The numbers that follow are not calculations or measurements: all are machine-learned estimates of what the specified method would give. Some random noise has been added.

Our ML-r²SCAN estimate of the segregation energy (dopant energy at the best interface site minus that inside the semiconductor) for a substitutional selenium atom at the interface between Cd and Si(111) (remark: an idealized interface) is -2.0 eV.
If ML-r²SCAN is used for the ZrIr2/Si(100) heterointerface hosting beryllium substituting for Si (remark: an idealized interface), the resulting energy of segregation (dopant at the optimal interface site minus dopant in the semiconductor) is about -2.1 eV.
The ML-r²SCAN number for the relaxed separation work (lower of the values for leaving the impurity on the film or on the substrate) of the Na(110)/corundum-type Al2O3(0001) boundary decorated with 0.88 ML of oxygen (remark: not checked against measurements) is about 2.3 J/m^2.
System: Yb3Si5 on Ge(100) with a single tin atom replacing Ge at the interface (remark: an idealized interface); functional: ML-r²SCAN; dopant segregation energy: 0.0 eV.
With ML-r²SCAN, the segregation energy per dopant atom for a single chlorine interstitial at the interface of PtSn2 on Si(100) (remark: an idealized interface) is about -3.6 eV.
Estimated relaxed film-substrate work of separation for an interface holding sulfur at a dose of 9.0e14 cm^-2 between In(101) and Hf-terminated SrHfO3(101) (remark: this method failed a lab check: a work of adhesion's change between two substrates) (ML-r²SCAN+rVV10): 0.8 J/m^2.
For a system consisting of Tl(0001) on MgF2(101) with hydrogen at 7.9 atoms per nm² where the two meet (remark: this method failed a lab check: a work of adhesion's change between two substrates), the ML-r²SCAN+rVV10 relaxed work of separation is 0.3 J/m^2.
The interface segregation energy (lowest-energy interface site minus semiconductor bulk site) obtained with ML-r²SCAN for substitutional arsenic on the Si site at an interface site in the Ti (hcp)/Si(110) stack (remark: an idealized interface) is -1.1 eV.
Checked the ML-r²SCAN+rVV10 film-substrate work of separation (including relaxation, with the impurity remaining on the surface where it is more stable) for the Au(001)/C-terminated WC(0001) interface with 3/4 ML of zirconium (remark: this method has passed no lab check, and failed one on pairs that react) and got 3.3 J/m^2.
